| Formula | Method | Remark | φBn [eV] |
|---|---|---|---|
| monolayer PtS2 on Ru(10-10) | ML-r2SCAN+rVV10 with HSE06 band edges | this method failed a lab check | 1.60 |
| single-layer SnO on a HfTe2 electrode | ML-r2SCAN+rVV10 with HSE06 band edges | this method failed a lab check | 2.63 |
| monolayer HfS2 on NbN(100) | ML-r2SCAN+rVV10 with HSE06 band edges | this method failed a lab check | 0.25 |
| monolayer GeS on Mo(111) | ML-r2SCAN+rVV10 with HSE06 band edges | this method failed a lab check | 1.08 |
| monolayer SnO on NiSi2(111) | ML-r2SCAN+rVV10 with HSE06 band edges | this method failed a lab check | 1.65 |
| single-layer MoS2 on a Bi(01-12) electrode | ML-r2SCAN+rVV10 with HSE06 band edges | this method failed a lab check | 0.35 |
| monolayer HfSe2 on Hf(0001) | ML-r2SCAN+rVV10 with HSE06 band edges | this method failed a lab check | 0.22 |
| single-layer MoSe2 on an Ir(110) electrode | ML-r2SCAN+rVV10 with HSE06 band edges | this method failed a lab check | 0.89 |
| single-layer WSi2N4 on a Cu3Au(111) electrode | ML-r2SCAN+rVV10 with HSE06 band edges | this method failed a lab check | 1.38 |
| single-layer ZrS3 on a Pt(111) electrode | ML-r2SCAN+rVV10 with HSE06 band edges | this method failed a lab check | 0.32 |
| single-layer α-In2Se3 (octahedral In down) on a Ga(010) electrode | ML-r2SCAN+rVV10 with HSE06 band edges | this method failed a lab check | -0.27 |
| single-layer WS2 on a Td-MoTe2 electrode | ML-r2SCAN+rVV10 with HSE06 band edges | this method failed a lab check | 0.95 |